## Al3LiCs2F12 (R-3m), Mg_Al defect, Δμ at the growth limit of lowest defect ΔHf
ML-r2SCAN with HSE06 band edges results
remark: further charges may be stable
E_form (EF at midgap): -1.0 eV

## junction between Al0.125Ga0.875As0.5Sb0.5 and AlAs0.5Sb0.5, strained to InP (001)
ML-HSE06 + spin-orbit coupling results
remark: this method failed a lab check
CBO (AlAs0.5Sb0.5 relative to Al0.125Ga0.875As0.5Sb0.5): 0.3 eV

## CeTh3O8 (C2/m), (010) surface
ML-r²SCAN results
IP: 5.9 eV

## amorphous As23Sb19Ge19Te39
ML-r2SCAN+rVV10 results
remark: a learned potential made the glass
formation energy per atom (E_form): 0.1 eV per atom

## Mg3AsSb2 (P-3m1)
ML-r2SCAN+rVV10 results
bulk modulus B: 53 GPa

## In0.625Al0.1875Ga0.1875As/Al0.1875Ga0.8125As0.125Sb0.875 on GaSb(001)
ML-HSE06 + spin-orbit coupling results
remark: this method failed a lab check
VBO (In0.625Al0.1875Ga0.1875As relative to Al0.1875Ga0.8125As0.125Sb0.875): -0.4 eV

## Se-Ag-As glass (23 at.% Ag and 12 at.% As, balance Se)
ML-r2SCAN+rVV10 results
remark: a learned potential made the glass
ρ: 5.6 g/cm3

## P63/mmc Ti2AlC(0001) on P-4m2 InGaAs2(100) [zincblende (110)]
ML-r2SCAN+rVV10 with HSE06 band edges results
remark: this method failed a lab check
n-type Schottky barrier: -0.1 eV